Estimates, from a fitted model

Cu₀.₅₅Ag₀.₄In₀.₈₅Br₀.₁₅Te₂, ML-estimated heat conductivity: 0.72 W/(m K) (RT)